Estimates from a network trained on simulations for known or invented materials:

- AlN (P6_3mc), Mn_Al defect: ML-DD-RSH-CAM (remark: further charges may be stable) (1-/0) acceptor level above the valence band 2.51 eV
- CuGaAl4S8 (F-43m): ML-DD-RSH-CAM with spin-orbit coupling estimated bandgap energy 2.57 eV
- CoPt3Al4 (Im-3m): ML-r2SCAN ΔHf -0.91 eV per atom
- Sr2Co7Te3WO24 (C2/m): ML-r2SCAN+U+rVV10 electron effective mass m* 8.4 m_0
- MnFeB2 (1 1 0) surface (Amm2): ML-RPBE N adsorption energy (RPBE) -0.45 eV
- Y2MnP2Ru (P4_2/mmc), paired P-on-Ru and Ru-on-P antisites, charge: 0: ML-r2SCAN E_f (close antisite pair) 2.55 eV
- Ca4Ga8AgPtRh6 (P-4m2): ML-r2SCAN ωp 3.84 eV
- VNi14Si (Amm2): ML-r2SCAN ΔHf -0.11 eV per atom
- amorphous Si0.6Mg0.4O1.6/4H-SiC: ML-r2SCAN with hybrid band edges (remark: a learned potential made the glass; this method failed a lab check) conduction-band offset ΔEc (Si0.6Mg0.4O1.6 relative to 4H-SiC) 2.07 eV
- Li2BaS2 (P-3m1), P_S defect: ML-HSE06 (remark: further charges may be stable) (1-/0) acceptor level above the valence band 1.68 eV
- a-Hf0.54Si0.21Zr0.15La0.1O1.95: ML-r2SCAN+rVV10 (remark: a learned potential made the glass) E_form -3.57 eV per atom
- ordered Sc0.25Ga0.75N (P-43m), v_Ga defect: ML-r2SCAN with HSE06 band edges (remark: further charges may be stable) (0/1+) donor level above the valence band 1.37 eV